| compound | space group | case | method | remark | formation energy for EF in the middle of the band gap [eV] |
|---|---|---|---|---|---|
| orthorhombic Cs2Pt(CN)4 | Imma | carbon-on-platinum antisite, at the chemical potential limit most favorable to the defect | ML-r²SCAN with HSE06 band edges | further charges may be stable | 2.6 |